Properties predicted by machine learning.

[ML-r²SCAN+rVV10] C10H10F4OTi2 (space group P21/c): effective mass of electrons = 13.1 m0
[ML-DFT (r2SCAN)] Ba₄Li₃AgAs₄Se₁₂ (space group P1, No. 1): effective mass of electrons = 0.79 m0
[ML-DFT (r2SCAN)] Si₂Sn₃GeO₁₂ (space group I4₁/a, No. 88): effective mass of electrons = 0.33 m0
[ML-DFT (r2SCAN)] La₃In₂Fe₃O₁₂ (space group Ia3̄d, No. 230): effective mass of electrons = 5.0 m0
[ML-r²SCAN+rVV10] IrGeTe₃ (space group R3̄, No. 148): effective mass of electrons = 0.31 m0
[ML-r²SCAN+rVV10] Tl₅PaS₅ (space group C2/m, No. 12): effective mass of electrons = 1.80 m0
[ML-DFT (r2SCAN)] LaPO₃ (space group P2₁/c, No. 14): effective mass of electrons = 5.6 m0
[ML-DFT (r2SCAN)] Ti₇GeO₁₆ (space group Pc, No. 7): effective mass of electrons = 3.0 m0
[ML-DFT (r2SCAN)] Sr₂V₂O₄(SO₃)₃ (space group P3m1, No. 156): effective mass of electrons = 6.8 m0
[ML-r²SCAN, without spin-orbit coupling, over all directions] BiAlTeO6 (space group P312): effective mass of electrons = 0.57 m0
[ML-r²SCAN+U] Y3VGaAgO9 (space group Cmc21): effective mass of electrons = 7.2 m0
[ML-DFT (r2SCAN)] CaGaB3O7 (space group C2/m): effective mass of electrons = 0.66 m0
[ML-r²SCAN+rVV10] C₁₅H₂₁BrO (space group P2₁, No. 4): effective mass of electrons = 6.7 m0
[ML-DFT (r2SCAN)] CsLi₂GdBi₂ (space group Cm, No. 8): effective mass of electrons = 1.02 m0
[ML-r²SCAN+rVV10] Rb5TlS4 (space group Pmmn): effective mass of electrons = 0.45 m0
[ML-DFT (r2SCAN)] BeCdF₄ (space group I4₁/a, No. 88): effective mass of electrons = 0.55 m0